{"compound": "F6GaNaPd", "space_group": "P-31c", "method": "ML-r2SCAN meta-GGA", "Debye sound velocity vD [km s⁻¹]": 2.66}
{"compound": "Ba7Se8", "space_group": "Amm2", "method": "an ML model of an independent-particle absorption spectrum (r²SCAN, shifted to HSE06's gap)", "real refractive index (589 nm)": 2.40}
{"compound": "CH3CeO7S", "space_group": "P43", "method": "ML-r²SCAN+U", "fractional change in magnetic moment per fractional change in volume": 0.03}
{"compound": "O7Sb2ScY", "space_group": "R3m", "method": "ML-HSE06 hybrid DFT", "reflectivity below the band gap": 0.116}
{"compound": "BrF4Fr", "space_group": "Immm", "method": "ML-r2SCAN meta-GGA", "largest phonon DOS gap [cm^-1]": 89}
{"compound": "Mg2O5Sc2", "space_group": "P-4m2", "method": "ML-r2SCAN meta-GGA", "largest longitudinal piezoelectric stress constant [C/m2]": 0.09}
{"compound": "Hf2O3Se", "space_group": "P-3m1", "method": "ML-r²SCAN+rVV10", "maximum phonon wavenumber [cm^-1]": 719}
{"compound": "Ag7Pd21Pt12Ti14", "space_group": "I4/mmm", "method": "ML-r2SCAN meta-GGA", "ε2^inter(1 eV)": 36.0}